Approximate values from a learned model for real and hypothetical materials (not calculations).

[ML-r2SCAN] Y5Ag2Mg [I4/mcm]: square root of the mean-square Fermi velocity = 2.03 ×10⁵ m/s
[ML-r2SCAN] Sr2Ca2Ga4Ag2Ge6Rh [R3m]: square root of the mean-square Fermi velocity = 5.51 ×10⁵ m/s
[ML-r2SCAN] Mg4TiTa3N8 [R-3m]: square root of the mean-square Fermi velocity = 5.98 ×10⁵ m/s
[ML-r²SCAN+rVV10] Zn3Pd4Bi2 [C2/m]: square root of the mean-square Fermi velocity = 7.19 ×10⁵ m/s